Rough figures, taken from calculations and perturbed at random.

The pair binding energy (energy cost of separating the pair) for (Se_S–Va_Mo)^{1-} from Se_S^{0} + Va_Mo^{1-} obtained with approximate r²SCAN for a vacant Mo site next to substitutional Se on the S site in 2H-MoS2 (P63/mmc, #194) is 0.0 eV.
The value we adopt for the approximate HSE pair binding energy (energy cost of separating the pair) for Fermi level at the conduction band minimum of the H interstitial next to the H interstitial in wurtzite GaN (P63mc, #186) is 0.9 eV.
For the H interstitial next to substitutional C on the O site in quartz (SiO2) (P3221, #154), we find the approximate PBE0 pair binding energy (energy cost of separating the pair) for (C_O–H_i)^{1+} from C_O^{0} + H_i^{1+} to be about 0.60 eV.
Method: approximate PBE0; property: pair binding energy (energy cost of separating the pair) for (In_Hf–Sn_Hf)^{1-} from In_Hf^{1-} + Sn_Hf^{0}; structure: substitutional Sn on the Hf site next to substitutional In on the Hf site in monoclinic HfO2 (P21/c, #14); value: 0.02 eV.
For the pair binding energy (energy cost of separating the pair) for Fermi level at the conduction band minimum of substitutional Ta on the Hf site next to substitutional Mg on the Hf site in monoclinic ordered Hf0.5Zr0.5O2 (Pc, #7, ordered alloy phase) (remark: some electrons of Mg_Hf–Ta_Hf(-5) may be the host's own; Mg_Hf–Ta_Hf(-5) may not be converged; some electrons of Ta_Hf(-4) may be the host's own), approximate HSE yields about -1.1 eV.
In the case of a vacant As site next to substitutional Si on the Ga site in CuAu-I ordered In0.5Ga0.5As (P-4m2, #115, ordered alloy phase), the pair binding energy (energy cost of separating the pair) for (Si_Ga–Va_As)^{0} from Si_Ga^{1+} + Va_As^{1+} + 2 e⁻ from approximate HSE is about 0.41 eV.
We consider C on Si's site next to interstitial N in diamond cubic Si (Fd-3m), for which the approximate r²SCAN pair binding energy (energy cost of separating the pair) for (C_Si–N_i)^{1+} from C_Si^{0} + N_i^{1+} is 0.82 eV.
Approximate HSE | a vacant S site next to substitutional Mo on the W site in tungstenite (WS2) (P63/mmc, #194) | pair binding energy (energy cost of separating the pair) for Fermi level at the valence band maximum | about -0.17 eV
Evaluating the pair binding energy (energy cost of separating the pair) for (In_Hf–Si_Hf)^{0} from In_Hf^{1-} + Si_Hf^{1+} for In on Hf's site next to Si on Hf's site in monoclinic HfO2 (P21/c) with approximate r²SCAN gives about 1.15 eV.
